Machine-learning estimates, not calculations

compound & theory & remark & work of separation [J/m²] \\
\hline
rock-salt KH(100)/sulvanite-type Cu$_{3}$VSe$_{4}$(100) & estimated r2SCAN+rVV10 & - & 0.87 \\
cubic Fe$_{4}$N(100)/c-BN(110) & estimated r2SCAN+rVV10 & this method failed a lab check: work of separation & 3.12 \\
rhombohedral KSmS$_{2}$(10-11)/hexagonal PbI$_{2}$(0001) [4H polytype] & estimated r2SCAN+rVV10 & - & 0.18 \\
CoAl(110)/TaB(111) interface & estimated r2SCAN+rVV10 & this method has passed no lab check, and failed one on pairs that react & 4.17 \\
cubic ZrMo$_{2}$(100)/cubic ScPt$_{3}$(100) & estimated r2SCAN+rVV10 & - & 5.08 \\
TiSi$_{2}$(111) [Fddd]/hexagonal LaCu$_{2}$(0001) & estimated r2SCAN+rVV10 & - & 2.89 \\
cubic Ca(111)/monoclinic MnPS$_{3}$(001) & estimated r2SCAN+rVV10 & this method failed a lab check: work of separation & 1.84 \\
hexagonal MgB$_{2}$(10-11)/orthorhombic YF$_{3}$(010) & estimated r2SCAN+rVV10 & this method failed a lab check: work of separation & 0.77 \\
hexagonal Ru(10-11)/trigonal BeF$_{2}$(10-10) & estimated r2SCAN+rVV10 & this method failed a lab check: work of separation & 0.63 \\
CuAu(101)/ThO$_{2}$(111) interface & estimated r2SCAN+rVV10 & this method failed a lab check: a work of adhesion's change between two substrates & 0.78 \\
C15 HfMo$_{2}$(111)/cubic Si(110) & estimated r2SCAN+rVV10 & this method failed a lab check: work of separation & 4.32 \\
Cd(0001)/tungsten carbide-type TaN(10−10) interface & estimated r2SCAN+rVV10 & this method has passed no lab check, and failed one on pairs that react & 0.95 \\
rhombohedral CrI$_{3}$(0001)/cubic Si(111) & estimated r2SCAN+rVV10 & - & 0.7 \\
I4/mmm In(101) on Pmmn Ag3Sn(001) & estimated r2SCAN+rVV10 & - & 1.2 \\
hexagonal Ta$_{5}$N$_{6}$(0001)/tetragonal Pd$_{4}$Se(100) & estimated r2SCAN+rVV10 & - & 3.64 \\
rhombohedral RbHoO$_{2}$(10-14)/tetragonal Ba$_{3}$SiO$_{5}$(112) & estimated r2SCAN+rVV10 & - & 0.7 \\